Estimated by a model fitted to DFT

| Compound | Case | Method | Energy lowering upon pairing, In_Si(0) + v_Si(0) → In_Si–v_Si(0) [eV] |
|---|---|---|---|
| 4H-SiC | In on Si's site next to a vacancy of Si | ML-estimated HSE06 | 0.83 |